Estimates for ideal, clean interfaces

ML-predicted r2SCAN+rVV10 gives tetragonal Ir<sub>3</sub>Si(001) on top of tetragonal MnPd(001) a separation work of 4.7 J/m^2.

ML-predicted r2SCAN+rVV10 predicts that hexagonal Ti(0001) on top of rhombohedral BiI<sub>3</sub>(0001) (remark: this method failed a lab check: work of separation) has a separation work of 1.6 J/m^2.

ML-predicted r2SCAN+rVV10 predicts that monoclinic Pt<sub>5</sub>Se<sub>4</sub>(001) on top of tetragonal ZnSnAs<sub>2</sub>(110) (remark: this method failed a lab check: work of separation) has a separation work of 0.9 J/m^2.

ML-predicted r2SCAN+rVV10 predicts that cubic KNiF<sub>3</sub>(100) on top of tetragonal HfO<sub>2</sub>(001) has a separation work of 1.1 J/m^2.

ML-predicted r2SCAN+rVV10 predicts that Pb(111) on TiO2(101) (rutile structure) (remark: this method failed a lab check: a work of adhesion's change between two substrates) has an ideal work of separation (W<sub>sep</sub>) of 0.5 J/m^2.

ML-predicted r2SCAN+rVV10 predicts that Pnma PtSi(100) on Pm-3m Cu3Au(100) has a separation work of 3.4 J/m^2.

ML-predicted r2SCAN+rVV10 gives cubic FeCo(110) on top of trigonal BeF<sub>2</sub>(10-10) (remark: this method failed a lab check: work of separation) a separation work of 0.7 J/m^2.

ML-predicted r2SCAN+rVV10 gives cubic TmAu(110) on top of monoclinic Ta<sub>2</sub>Se<sub>3</sub>(10-1) a separation work of 1.7 J/m^2.

ML-predicted r2SCAN+rVV10 gives P63/mmc Hf(0001) on P-4m2 Ga2AsP(112) [zincblende (110)] (remark: this method failed a lab check: work of separation) a separation work of 2.9 J/m^2.

ML-predicted r2SCAN+rVV10 predicts that cubic Mo<sub>3</sub>Si(111) on top of β-YSF(0001) (remark: this method failed a lab check: work of separation) has a separation work of 1.5 J/m^2.

ML-predicted r2SCAN+rVV10 predicts that orthorhombic SrSn(010) on top of tetragonal Pr<sub>2</sub>O<sub>2</sub>Te(101) (remark: this method failed a lab check: work of separation) has a separation work of 0.7 J/m^2.

ML-predicted r2SCAN+rVV10 predicts that cubic SrTiO<sub>3</sub>(110) on top of tetragonal Rb<sub>2</sub>HgO<sub>2</sub>(001) has a separation work of 0.3 J/m^2.

ML-predicted r2SCAN+rVV10 gives fcc Ag(110) on top of cubic SiGe(110) (remark: this method failed a lab check: work of separation) a separation work of 1.8 J/m^2.

ML-predicted r2SCAN+rVV10 gives cubic ScPd<sub>3</sub>(111) on top of hexagonal Co(10-10) a separation work of 3.5 J/m^2.

ML-predicted r2SCAN+rVV10 gives cubic Mo<sub>3</sub>Ge(110) on top of layered LiNbO<sub>2</sub>(0001) (remark: this method failed a lab check: work of separation) a separation work of 1.6 J/m^2.

ML-predicted r2SCAN+rVV10 predicts that Pb(001) in contact with Ta-terminated Ta<sub>2</sub>B(001) (remark: this method has passed no lab check, and failed one on pairs that react) has an ideal work of separation (W<sub>sep</sub>) of 2.4 J/m^2.

ML-predicted r2SCAN+rVV10 predicts that Pnma Pt3Ge2(100) on P-3m1 SiTe2(0001) has a separation work of 1.8 J/m^2.

ML-predicted r2SCAN+rVV10 gives Zr(0001) in contact with MgO(001) (remark: this method failed a lab check: a work of adhesion's change between two substrates) an ideal work of separation (W<sub>sep</sub>) of 1.3 J/m^2.

ML-predicted r2SCAN+rVV10 predicts that R-3 Ba2BiSbO6(0001) on P-3m1 CaI2(0001) has a separation work of 0.2 J/m^2.

ML-predicted r2SCAN+rVV10 gives bcc K(100) on top of CsCl-type HoHg(100) a separation work of 1 J/m^2.

ML-predicted r2SCAN+rVV10 predicts that hexagonal Pd<sub>2</sub>Si(0001) on top of tetragonal CuMnAs(100) has a separation work of 2.6 J/m^2.

ML-predicted r2SCAN+rVV10 gives P-3m1 TiSe2(0001) on P42/ncm AuI(001) (remark: this method failed a lab check: work of separation) a separation work of 0.3 J/m^2.

ML-predicted r2SCAN+rVV10 predicts that orthorhombic PdGe(111) on top of hexagonal Nb<sub>2</sub>GaC(0001) has a separation work of 4.1 J/m^2.

ML-predicted r2SCAN+rVV10 predicts that cubic NbC(100) on top of scheelite-type HfGeO<sub>4</sub>(001) (remark: this method failed a lab check: work of separation) has a separation work of 0.8 J/m^2.